These calculated values have been blurred a little, so none is exact.

System: a LiAlGe (110) (F$\bar{4}$3m)/RuIn$_3$ (101) (P4$_2$/mnm) heterostructure; functional: approximate r2SCAN+rVV10 with HSE06 band edges; VBO (LiAlGe − RuIn$_3$): about 0.6 eV.
The short answer is that the approximate r2SCAN+rVV10 with HSE06 band edges VBO (Ca$_3$SnO − NdBO$_3$) for a Ca$_3$SnO (100) (Pm$\bar{3}$m)/NdBO$_3$ (101) (Pnma) heterostructure (remark: 4f levels left out) is 5.7 eV.
Going by approximate r2SCAN+rVV10 with HSE06 band edges, the VBO (BaTiO$_3$ − La$_2$O$_3$) for a BaTiO$_3$ (010) (Amm2)/La$_2$O$_3$ (110) (Ia$\bar{3}$) heterostructure should be about -0.66 eV.
Approximate r2SCAN+rVV10 with HSE06 band edges puts the VBO (CaZnF$_4$ − BeS) for I41/a CaZnF4(112) on F-43m BeS(110) at about -3.6 eV.
If you need the VBO (PrScO$_3$ − LaFeO$_3$) for a PrScO$_3$ (100) (Pnma)/LaFeO$_3$ (100) (Pnma) heterostructure (remark: 4f levels left out), approximate r2SCAN+rVV10 with HSE06 band edges gives -0.7 eV.
